compound  space group  case  method  ionization potential (IP) [eV]
MgMnPtO4  Pnma  (013) surface  ML-r²SCAN+U  5.1
K$_{2}$SeO$_{3}$  P-3m1  (10-12) face  ML-r²SCAN+rVV10  5.1
CuThNTe  P4/nmm  (101) face  ML-r²SCAN  3.8
BaO  P63mc  (10-10) surface  ML-r²SCAN+rVV10  2.8
Ca3PbTi4O12  Pm  (30-1) surface  ML-r²SCAN+rVV10  6.1
Na2HgSnS4  I-42m  (001) surface  ML-r²SCAN+rVV10  4.8
Bi$_{2}$TeSe$_{2}$  I4$_{1}$md  (100) face  ML-r²SCAN+rVV10  5.2
BaSrReHO$_{6}$  Cm  (010) face  ML-r²SCAN+U+rVV10  5.9